Calculated results with some random noise added

Migration of the P interstitial in cubic ZnSe (space group F$\bar{4}$3m, No. 216) (zinc-blende, 1- charge state) was studied in approximate HSE, where its 3D migration barrier equals 1.35 eV.
Within approximate HSE, migration of the Si interstitial in tetragonal SnO (space group P4/nmm, No. 129) (tetragonal, 2+ charge state) (remark: r2SCAN's barrier changed by +0.76 eV from the smaller supercell to the larger, so it may not be converged in the cell's size; The r2SCAN search in 216 sites also met a path whose top is at only about 1.3 eV) is found to have a migration energy barrier E$_m$ parallel to the (0 0 1) plane of 1.39 eV.